Estimates from a network trained on simulations for real and hypothetical materials.

Calculations on the TaC(100)/ML SnSe2 contact with ML-r2SCAN+rVV10 yield a unrelaxed work of separation of 1.24 J/m². Calculations on monolayer ZrNCl on Pb(100) with ML-r2SCAN+rVV10 yield a unrelaxed work of separation of 0.28 J/m². With ML-r2SCAN+rVV10, we obtain for the TaSe2/ML PtTe2 contact a unrelaxed work of separation of 0.34 J/m². Calculations on the Cu3Au(111)/ML InSe contact with ML-r2SCAN+rVV10 yield a unrelaxed work of separation of 0.65 J/m². With ML-r2SCAN+rVV10, we obtain for monolayer MoS2 on Pd(100) a unrelaxed work of separation of 1.66 J/m². Calculations on the NbS2/ML MoTe2 contact with ML-r2SCAN+rVV10 yield a unrelaxed work of separation of 0.37 J/m². With ML-r2SCAN+rVV10, we obtain for monolayer α-In2Se3 (octahedral In down) on Ir(111) a unrelaxed work of separation of 1.65 J/m². Calculations on the CoSi2(111)/ML GaSe contact with ML-r2SCAN+rVV10 yield a unrelaxed work of separation of 0.32 J/m². With ML-r2SCAN+rVV10, we obtain for the Os(10-10)/ML α-In2Se3 (octahedral In down) contact a unrelaxed work of separation of 3.94 J/m². With ML-r2SCAN+rVV10, we obtain for the NiSi2(111)/ML HfSe2 contact a unrelaxed work of separation of 0.58 J/m². With ML-r2SCAN+rVV10, we obtain for the ZrSiSe/ML BiOI contact a unrelaxed work of separation of 0.24 J/m². With ML-r2SCAN+rVV10, we obtain for monolayer HfSe2 on Y(10-10) a unrelaxed work of separation of 2.08 J/m². With ML-r2SCAN+rVV10, we obtain for the VS2/ML phosphorene contact a unrelaxed work of separation of 0.33 J/m². With ML-r2SCAN+rVV10, we obtain for monolayer HfS2 on TiTe2 a unrelaxed work of separation of 0.25 J/m². Calculations on monolayer WS2 on Ag(111) with ML-r2SCAN+rVV10 yield a unrelaxed work of separation of 0.63 J/m². With ML-r2SCAN+rVV10, we obtain for the Fe(110)/ML MoTe2 contact a unrelaxed work of separation of 1.43 J/m². With ML-r2SCAN+rVV10, we obtain for the VSe2/ML ZrNCl contact a unrelaxed work of separation of 0.24 J/m². With ML-r2SCAN+rVV10, we obtain for monolayer SnSe2 on graphite a unrelaxed work of separation of 0.29 J/m². Calculations on the Ta(110)/ML GeS contact with ML-r2SCAN+rVV10 yield a unrelaxed work of separation of 5.05 J/m². With ML-r2SCAN+rVV10, we obtain for the TiC(100)/ML HfSe2 contact a unrelaxed work of separation of 0.48 J/m². Calculations on monolayer SnO on 1T-TaS2 with ML-r2SCAN+rVV10 yield a unrelaxed work of separation of 0.24 J/m². Calculations on the TaC(100)/ML PtTe2 contact with ML-r2SCAN+rVV10 yield a unrelaxed work of separation of 0.96 J/m². With ML-r2SCAN+rVV10, we obtain for the Cu(111)/ML HfS2 contact a unrelaxed work of separation of 0.96 J/m². Calculations on the As(01-12)/ML HfS2 contact with ML-r2SCAN+rVV10 yield a unrelaxed work of separation of 0.34 J/m². With ML-r2SCAN+rVV10, we obtain for monolayer GaSe on WSi2(110) a unrelaxed work of separation of 0.61 J/m². With ML-r2SCAN+rVV10, we obtain for the NbSe2/ML MoS2 contact a unrelaxed work of separation of 0.30 J/m². Calculations on monolayer WSi2N4 on Ni(100) with ML-r2SCAN+rVV10 yield a unrelaxed work of separation of 0.78 J/m². Calculations on the Ni(111)/ML α-In2Se3 (tetrahedral In down) contact with ML-r2SCAN+rVV10 yield a unrelaxed work of separation of 1.28 J/m². With ML-r2SCAN+rVV10, we obtain for monolayer MoS2 on graphite a unrelaxed work of separation of 0.34 J/m². Calculations on the Ir(111)/ML HfSe2 contact with ML-r2SCAN+rVV10 yield a unrelaxed work of separation of 1.15 J/m². Calculations on the Os(10-10)/ML InSe contact with ML-r2SCAN+rVV10 yield a unrelaxed work of separation of 3.60 J/m². Calculations on monolayer MoSe2 on Fe(100) with ML-r2SCAN+rVV10 yield a unrelaxed work of separation of 1.16 J/m².